Machine-learning estimates, not calculations

PdCu3(110) on tetragonal BaTiO3(100) by estimated r2SCAN+rVV10 (remark: this method failed a lab check: work of separation) -> work of separation per unit area 1.59 J/m²